Estimates from a network trained on simulations

Im-3m Li(100) on P63/m AcBr3(10-10) by ML-r2SCAN+rVV10 with HSE06 band edges (remark: this method failed a lab check) => n-type barrier height 0.38 eV
nickel subsulfide (10-11) (R32)/zinc indium telluride (001) (I-4), lattice match 2 by ML-r2SCAN+rVV10 with HSE06 band edges (remark: this method failed a lab check) => n-type barrier height 0.80 eV
iridium(100) (Fm-3m)/cadmium cyanamide (01-12) (R-3m) by ML-r2SCAN+rVV10 with HSE06 band edges (remark: this method failed a lab check) => n-type barrier height 2.03 eV
TiW(100) (Fd-3m) [bcc (100)]/Ag<sub>3</sub>AsSe<sub>3</sub>(11-20) (R3c) by ML-r2SCAN+rVV10 with HSE06 band edges (remark: this method failed a lab check) => n-type barrier height 1.05 eV
titanium monoselenide (10-10) (P6<sub>3</sub>/mmc)/aluminum fluoride (11-20) (R-3c) by ML-r2SCAN+rVV10 with HSE06 band edges (remark: this method failed a lab check) => n-type barrier height 2.19 eV
LaCd(100) (Pm-3m)/barium sulfide (100) (Fm-3m) by ML-r2SCAN+rVV10 with HSE06 band edges (remark: this method failed a lab check) => n-type barrier height 0.11 eV
P-6m2 MoP(10-10) on P21/c Ba2Bi2O5(10-1) by ML-r2SCAN+rVV10 with HSE06 band edges (remark: this method failed a lab check) => n-type barrier height 0.79 eV
Fm-3m HfN(100) on Pnma SrZrO3(010) by ML-r2SCAN+rVV10 with HSE06 band edges (remark: this method failed a lab check) => n-type barrier height 0.46 eV